Estimates for ideal, clean interfaces

| compound | method | remark | work of separation [J/m²] |
|---|---|---|---|
| TaRu(111) on a CdCl2(0001) substrate | ML-predicted r2SCAN+rVV10 | this method failed a lab check: work of separation | 0.7 |
| Zn2SnO4(010) [spinel (110)] on an InGaAs2(100) [zincblende (110)] substrate | ML-predicted r2SCAN+rVV10 | - | 1.4 |
| Cu3Al(100) on a FeNi3(111) substrate | ML-predicted r2SCAN+rVV10 | - | 4.3 |
| ZrGe(001) on a hexagonal Co(10-11) substrate | ML-predicted r2SCAN+rVV10 | - | 3 |